Compound & Symmetry & Functional & Bulk modulus divided by modulus of rigidity \\
\hline
Ba$_{2}$SiTe$_{3}$S & P2$_{1}$/m, monoclinic & ML-r2SCAN+rVV10 & 1.93 \\
Sc2Ge3Se3S2 & C2/m & ML-r²SCAN & 1.55 \\
FeCr$_{2}$Ta$_{2}$B$_{3}$ & C2/m, monoclinic & ML-r²SCAN & 1.42 \\
sodium hexafluorostannate (Na$_{2}$SnF$_{6}$) & P4$_{2}$/mnm, tetragonal & ML-r²SCAN & 2.31 \\